# Output of a DFT surrogate for known or invented materials (not calculations)

At the ML-DFT (r2SCAN) level, CdSnGeTePdO9 (P2_1/m) shows a bulk elastic modulus of 136 GPa.
At the ML-DFT (r2SCAN) level, BaMg4Si2 (P4_2/mnm) shows a bulk elastic modulus of 47.3 GPa.
At the ML-DFT (r2SCAN) level, MgHfPd4Zn2 (P4/mmm) shows a bulk elastic modulus of 145 GPa.
According to ML-r2SCAN+rVV10, KSrSiO3(OH) (P2_1) has a bulk elastic modulus of 73 GPa.